{"compound": "Ga-Pd compound Ga₂Pd", "space_group": "I4/mcm", "method": "ML-DFT-r2SCAN", "room-temperature resistivity [micro-ohm cm]": 18.3}
{"compound": "MgAlBO₄", "space_group": "P2₁", "method": "ML-DFT-r2SCAN", "mh [m₀]": 5.2}
{"compound": "amorphous Ti-Ga-Si-Zn-O (cation ratio Ti:Ga:Si:Zn = 44:27:19:10)", "method": "ML-r2SCAN+rVV10", "remark": "a learned potential made the glass", "energy of formation [eV per atom]": -2.77}
{"compound": "ordered Hf₂.₅Zr₂.₅As₄", "space_group": "P4/mmm", "method": "ML-DFT-PBEsol", "E_f [eV per atom]": -1.02}
{"compound": "junction between In₀.₅Al₀.₅As₀.₆₂₅P₀.₃₇₅ and ZnTe, strained to In₀.₅Al₀.₅As (001)", "method": "ML-HSE06 + spin-orbit coupling", "remark": "this method failed a lab check", "Ev(In₀.₅Al₀.₅As₀.₆₂₅P₀.₃₇₅) - Ev(ZnTe) [eV]": -0.47}
{"compound": "junction between InGaAs (In fraction 0.1875) and In₀.₂₅Al₀.₃₇₅Ga₀.₃₇₅P, strained to In₀.₆₈₇₅Al₀.₃₁₂₅P (001)", "method": "ML-HSE06 + spin-orbit coupling", "remark": "this method failed a lab check", "Ec(In₀.₂₅Al₀.₃₇₅Ga₀.₃₇₅P) - Ec(In₀.₁₈₇₅Ga₀.₈₁₂₅As) [eV]": 0.36}
{"compound": "La3Cu3Nb4", "space_group": "I-43d", "method": "ML-DFT-r2SCAN", "estimated electronic band gap [eV]": 0.00}
{"compound": "NaPb₄O₅ (sodium lead oxide)", "space_group": "I4/m", "system": "(110) facet", "method": "ML-r2SCAN+rVV10", "surface energy [J/m2]": 0.38}
{"compound": "junction between PbTiO₃ and Ba₀.₅Pb₀.₅Sn₀.₂₅Ti₀.₇₅O₃, strained to Ba₀.₅Sr₀.₅Sn₀.₂₅Ge₀.₇₅O₃ (001)", "method": "an ML model of a dielectric-dependent hybrid + spin-orbit coupling", "remark": "this method failed a lab check", "Ec(Ba₀.₅Pb₀.₅Sn₀.₂₅Ti₀.₇₅O₃) - Ec(PbTiO₃) [eV]": -0.12}
{"compound": "Ca4Pd2Zn3", "space_group": "C2/m", "system": "(401) surface", "method": "ML-DFT-r2SCAN", "work function Φ [eV]": 2.93}
{"compound": "amorphous Hf82W18 oxynitride with 50% N", "method": "ML-r2SCAN with HSE06's shift", "remark": "a learned potential made the glass; this method failed a lab check", "estimated Tauc band gap [eV]": 3.03}
{"compound": "CdCrF₆ (cadmium chromium fluoride)", "space_group": "R3̄", "system": "(011̄2) facet", "method": "ML-r2SCAN+U", "surface energy [J/m2]": 0.28}
{"compound": "TiH₂/O-terminated diamond(111) interface", "method": "ML-DFT-r2SCAN", "interfacial energy [J/m2]": -6.49}
{"compound": "BP(100) [F4̄3m] grown on CaCd₂Sb₂(0001) [P3̄m1]", "method": "ML-r2SCAN+rVV10 with HSE06 band edges", "Ev(BP) - Ev(CaCd₂Sb₂) [eV]": -0.48}
{"compound": "Au₃Ti/a-Al₂O₃ stack, with 2 O/nm² at the interface", "method": "ML-DFT-r2SCAN", "remark": "a learned potential made the glass", "unrelaxed work of adhesion [J/m2]": 2.15}
{"compound": "Cu-Zn-Al compound Cu₄ZnAl", "space_group": "P4/nmm", "method": "ML-DFT-r2SCAN", "incompressibility [GPa]": 143}
{"compound": "TiCu₂Al/GaN(101̄0) interface", "method": "ML-r2SCAN with HSE06 band edges", "remark": "this method failed a lab check", "barrier height ΦBn [eV]": 0.66}
{"compound": "a-Al₀.₅Pr₀.₅O₁.₂₉N₀.₁₄/4H-SiC interface", "method": "ML-r2SCAN with hybrid band edges", "remark": "a learned potential made the glass; this method failed a lab check; 4f levels left out", "electron injection barrier [eV]": 0.61}
{"compound": "BaNi2Zr2O7", "space_group": "I4/mmm", "method": "ML-DFT-HSE06", "estimated electronic band gap [eV]": 4.13}
{"compound": "KBS", "space_group": "Cmcm", "system": "missing boron atom (v_{B})", "method": "ML-r2SCAN+rVV10 with HSE06 band edges", "remark": "further charges may be stable", "E(0/-1) - E_VBM [eV]": 1.02}
{"compound": "In(101)/ZnTiO₃(101̄4) (ilmenite type) interface", "method": "ML-r2SCAN+rVV10 with HSE06 band edges", "barrier height ΦBn [eV]": 0.98}
{"compound": "Y₃Si₅/3C-SiC(110) interface", "method": "ML-r2SCAN with HSE06 band edges", "remark": "this method failed a lab check", "barrier height ΦBn [eV]": 0.50}
{"compound": "Sc₂Zr₂C₃ (scandium zirconium carbide)", "space_group": "C2/m", "system": "(401̄) facet", "method": "ML-DFT-r2SCAN", "work function Φ [eV]": 3.23}
{"compound": "barium fluorotitanate", "space_group": "R3̄m", "system": "thulium incorporated on the barium sublattice (Tm_{Ba})", "method": "ML-r2SCAN with HSE06 band edges", "remark": "further charges may be stable; 4f levels left out", "E(+1/0) - E_VBM [eV]": 4.83}